Machine-learning estimates, not calculations

- P6/mmm ScB2(0001) on F-43m NiMnSb(111): ML-estimated r²SCAN+rVV10 ideal work of separation 4.35 J/m^2
- P63/mmc PtSn (10-10) deposited on P-4m2 AlInP2 (001) [zincblende (100)]: ML-estimated r²SCAN+rVV10 (remark: this method failed a lab check: work of separation) ideal work of separation 1.52 J/m^2